Estimated by a model fitted to DFT

Compound, Case, Theory, Remark, Acceptor level (−/0) above E_v [eV]
corundum (aluminum oxide), Y_Al–F_i center, surrogate HSE06 hybrid DFT, shallow levels aren't counted, 1.88